Calculated results with some random noise added

Calculations on interstitial N beside Ge in place of one Ga atom in wurtzite GaN with approximate HSE06 yield a binding energy of the +1 complex of 0.03 eV.
With approximate HSE06, we obtain for a nearest-neighbor pair of titanium at a hafnium site and aluminum substituting for zirconium in Hf0.5Zr0.5O2 in hafnia's polar orthorhombic form, with Hf and Zr in alternate (001) planes a ε(-1/-2) − E_V of 3.93 eV.
Calculations on interstitial Cu and a single S atom replacing O on neighbouring sites in low quartz (SiO2) with approximate HSE06 (remark: the host may rearrange around S_O–Cu_i(-1); the host may rearrange around Cu_i(-1)) yield a pair binding energy at total charge -1 of 0.24 eV.
With approximate HSE06, we obtain for S at a site normally held by N paired with Ge occupying one Al site at nearest-neighbour distance in w-AlN a pair binding energy at total charge -2 of 0.93 eV.